formula  method  remark  Schottky barrier to the valence band [eV]
interface between TiIr and 3C-SiC(110)  ML-r2SCAN with HSE06 band edges  this method failed a lab check  1.65
NbPd3 on BAs(001)  ML-r2SCAN with HSE06 band edges  this method failed a lab check  0.40
interface between Zr<sub>5</sub>Pb<sub>3</sub> and Si(001), with B segregated at the interface  ML-r2SCAN with HSE06 band edges  this method failed a lab check  0.78
interface between Nb<sub>3</sub>In and GaN(10-10)  ML-r2SCAN with HSE06 band edges  this method failed a lab check  2.36
interface between ReSi and N-terminated diamond(001)  ML-r2SCAN with HSE06 band edges  this method failed a lab check  2.03
Ta5Si3 on InAlAs2(110)  ML-r2SCAN with HSE06 band edges  this method failed a lab check  0.90
interface between V<sub>3</sub>Rh and 3C-SiC(001)  ML-r2SCAN with HSE06 band edges  this method failed a lab check  1.78
interface between Zr<sub>3</sub>In and AlGaN<sub>2</sub>(0001)  ML-r2SCAN with HSE06 band edges  this method failed a lab check  2.97
interface between Hf<sub>2</sub>Si and GaN(000-1)  ML-r2SCAN with HSE06 band edges  this method failed a lab check  2.58
interface between Sc and GaN(000-1)  ML-r2SCAN with HSE06 band edges  this method failed a lab check  2.90
Mo3Ge on AlN(000-1)  ML-r2SCAN with HSE06 band edges  this method failed a lab check  2.93
interface between V<sub>3</sub>B<sub>2</sub> and InP(110)  ML-r2SCAN with HSE06 band edges  this method failed a lab check  1.04